Estimates for ideal, clean interfaces

| Formula | Functional | Remark | Work of separation [J/m²] |
|---|---|---|---|
| RuAl(110) on Ru-ended RuSi(111) (caesium chloride structure) | ML-estimated r²SCAN+rVV10 | this method has passed no lab check, and failed one on pairs that react | 3.77 |
| trigonal Ni2In3(0001)/α2-Ti3Al(0001) interface | ML-estimated r²SCAN+rVV10 | - | 2.7 |
| orthorhombic yttrium monosilicide (111)/cubic cadmium sulfide (110) interface | ML-estimated r²SCAN+rVV10 | this method failed a lab check: work of separation | 1.21 |
| orthorhombic La3TaO7(110)/trigonal CaZn2P2(0001) interface | ML-estimated r²SCAN+rVV10 | - | 1.39 |
| Fd-3m YRh2(110) on Pm-3m TiIr3(110) | ML-estimated r²SCAN+rVV10 | - | 5.16 |
| P42/mnm RuO2(110) on Fm-3m KI(100) | ML-estimated r²SCAN+rVV10 | this method failed a lab check: work of separation | 0.59 |
| P4/nmm LaSF(001) on P42/mnm TiO2(100) | ML-estimated r²SCAN+rVV10 | - | 0.35 |
| silver(001) coating on pentamolybdenum trisilicide (101) | ML-estimated r²SCAN+rVV10 | this method has passed no lab check, and failed one on pairs that react | 2.37 |
| cubic LaNi2(100)/bcc potassium(100) interface | ML-estimated r²SCAN+rVV10 | - | 0.75 |
| Al(001) on Y-ended YB2(0001) (aluminium diboride structure) | ML-estimated r²SCAN+rVV10 | this method has passed no lab check, and failed one on pairs that react | 2.67 |
| cubic niobium monoxide (100)/cubic vanadium nitride (100) interface | ML-estimated r²SCAN+rVV10 | - | 3.77 |
| P63/mmc Ti(10-10) on Ccce AuSn4(001) | ML-estimated r²SCAN+rVV10 | - | 3.24 |
| cubic Mo3Ge(111)/orthorhombic palladium monogermanide (011) interface | ML-estimated r²SCAN+rVV10 | - | 3.57 |
| Rh(001) on NbC(110) (rock salt structure) | ML-estimated r²SCAN+rVV10 | this method has passed no lab check, and failed one on pairs that react | 5.14 |
| trigonal SrZn2P2(0001)/hexagonal molybdenum disulfide (0001) interface | ML-estimated r²SCAN+rVV10 | - | 0.37 |
| hexagonal technetium(0001)/CaCu5-type ThIr5(10-10) interface | ML-estimated r²SCAN+rVV10 | - | 4.5 |
| Pm-3m RuAl(110) on R-3m PdCoO2(0001) | ML-estimated r²SCAN+rVV10 | - | 5.26 |
| P3121 Se(10-10) on Cc Ga2Se3(010) | ML-estimated r²SCAN+rVV10 | - | 0.29 |
| tetragonal CoPt(100)/monoclinic Pd7Se2(001) interface | ML-estimated r²SCAN+rVV10 | - | 3.31 |
| WC-type molybdenum phosphide (10-11)/cubic yttrium phosphide (100) interface | ML-estimated r²SCAN+rVV10 | - | 1.82 |
| tetragonal Hf3Te2(001)/B20 PdGa(100) interface | ML-estimated r²SCAN+rVV10 | - | 0.73 |
| cubic MgAg(100)/tetragonal Ir3Si(001) interface | ML-estimated r²SCAN+rVV10 | - | 3.49 |
| orthorhombic ruthenium diarsenide (010)/cubic gallium arsenide (111)A interface | ML-estimated r²SCAN+rVV10 | - | 1.29 |
| orthorhombic trinickel boride (001)/cubic calcium oxide (100) interface | ML-estimated r²SCAN+rVV10 | this method failed a lab check: work of separation | 1.6 |
| bcc tungsten(100)/orthorhombic silicon disulfide (010) interface | ML-estimated r²SCAN+rVV10 | this method failed a lab check: work of separation | 2.31 |
| cubic trimolybdenum silicide (100)/rock-salt lanthanum bismuthide (100) interface | ML-estimated r²SCAN+rVV10 | - | 2.32 |
| orthorhombic ditungsten carbide (101)/bcc sodium(110) interface | ML-estimated r²SCAN+rVV10 | - | 1.56 |
| orthorhombic scandium monosilicide (111)/bcc tantalum(110) interface | ML-estimated r²SCAN+rVV10 | - | 3.73 |
| hexagonal titanium diboride (0001)/hexagonal tungsten disulfide (0001) interface | ML-estimated r²SCAN+rVV10 | this method failed a lab check: work of separation | 2.74 |
| hexagonal Nb5N6(10-10)/cubic boron arsenide (110) interface | ML-estimated r²SCAN+rVV10 | this method failed a lab check: work of separation | 2.37 |
| palladium(111) coating on cadmium fluoride (110) | ML-estimated r²SCAN+rVV10 | this method failed a lab check: a work of adhesion's change between two substrates | 1.1 |
| orthorhombic yttrium monosilicide (010)/cubic silicon(100) interface | ML-estimated r²SCAN+rVV10 | this method failed a lab check: work of separation | 1.91 |